Machine-learning estimates, not calculations

Formula  Method  Remark  Work of separation W_sep [J/m^2]
P-6m2 WN(0001) on P4132 Ta3Al2C(100)  ML-estimated r²SCAN+rVV10  -  5.96
P-6m2 WC(10-11)/Fm-3m K2O(111)  ML-estimated r²SCAN+rVV10  this method failed a lab check: work of separation  0.65
Pm-3m LuPd(100)/Fm-3m K2SnCl6(110)  ML-estimated r²SCAN+rVV10  this method failed a lab check: work of separation  2.48
Cmcm NbB(010)/Pm-3m ErMg(111)  ML-estimated r²SCAN+rVV10  -  3.31
I41md TaP(101)/R-3c InF3(10-14)  ML-estimated r²SCAN+rVV10  this method failed a lab check: work of separation  2.04
Fd-3m ZrW2(110)/P-4m2 Ga2AsP(100) [zincblende (110)]  ML-estimated r²SCAN+rVV10  this method failed a lab check: work of separation  3.64
Fm-3m CaF2(110)/P-4m2 Si3Ge(112) [diamond structure (110)]  ML-estimated r²SCAN+rVV10  -  1.01
Ir(111) on WO3(001) (monoclinic tungsten trioxide structure)  ML-estimated r²SCAN+rVV10  this method failed a lab check: a work of adhesion's change between two substrates  0.71
Fm-3m TiC(100)/P42/mnm TiO2(101)  ML-estimated r²SCAN+rVV10  this method failed a lab check: work of separation  1.15
Fm-3m Pd(111) on Pnma Co2Si(100)  ML-estimated r²SCAN+rVV10  -  4.2
Fm-3m Al(111)/R-3c Ba3W2O9(01-12)  ML-estimated r²SCAN+rVV10  this method failed a lab check: work of separation  0.71
P42/mnm Ti2N(110) on Cmcm MgTi2O5(001)  ML-estimated r²SCAN+rVV10  this method failed a lab check: work of separation  2.74
Pm-3m Ti3InN(100)/P63/mmc AgCoO2(10-10)  ML-estimated r²SCAN+rVV10  this method failed a lab check: work of separation  3.39
I4/mcm Ta2B(001)/Pm-3m ScRh3(100)  ML-estimated r²SCAN+rVV10  -  6.34
Pmmn Cu3Sn(021)/Im-3m Cr(100)  ML-estimated r²SCAN+rVV10  -  2.73
CuPd(110) on W2B(101) (CuAl2 structure)  ML-estimated r²SCAN+rVV10  this method has passed no lab check, and failed one on pairs that react  4.31
I-4 ZnAl2Te4(100) on R-3m CuCrO2(1-102)  ML-estimated r²SCAN+rVV10  -  0.53
C2/m NbSb2(10-1)/Pm-3n Nb3Sn(100)  ML-estimated r²SCAN+rVV10  -  2.43
Fm-3m NbN(100)/Fm-3m Al(111)  ML-estimated r²SCAN+rVV10  -  1.68
Fm-3m Pb(111)/Cmcm BaPdS2(110)  ML-estimated r²SCAN+rVV10  this method failed a lab check: work of separation  0.54
P-31m Ta2N(10-10)/Fm-3m Cu(111)  ML-estimated r²SCAN+rVV10  -  3.34
P6/mmm YSi2(11-20) on R-3m GaGeTe(0001)  ML-estimated r²SCAN+rVV10  this method failed a lab check: work of separation  0.52
I4/mcm V5Si3(110)/I4/mcm Zr2Ni(110)  ML-estimated r²SCAN+rVV10  -  4.06
Be(0001) deposited on NbO(110)  ML-estimated r²SCAN+rVV10  this method has passed no lab check, and failed one on pairs that react  2.89
F-43m ScNiBi(110)/R-3c LaAlO3(11-20)  ML-estimated r²SCAN+rVV10  -  1.14
P63/mmc Ti3Al(10-10) on Im-3m V(100)  ML-estimated r²SCAN+rVV10  -  4.23
Pm-3m YPt3(100) on Pnma BaCu2S2(100)  ML-estimated r²SCAN+rVV10  this method failed a lab check: work of separation  2.44
Pt(001) on NbN(001) (rock salt structure)  ML-estimated r²SCAN+rVV10  this method has passed no lab check, and failed one on pairs that react  3.69
Fm-3m HoS(100)/P4/nmm LaCuOS(102)  ML-estimated r²SCAN+rVV10  this method failed a lab check: work of separation  1.49
P-4m2 CdZnTe2(001) [zincblende (100)] on Fm-3m MnO(100)  ML-estimated r²SCAN+rVV10  -  0.73
Fdd2 Au2O3(010)/Pmc21 ScAlN2(100) [wurtzite (11-20)]  ML-estimated r²SCAN+rVV10  -  3.01
Pm-3m RbGeI3(100)/F-43m CdS(100)  ML-estimated r²SCAN+rVV10  -  0.38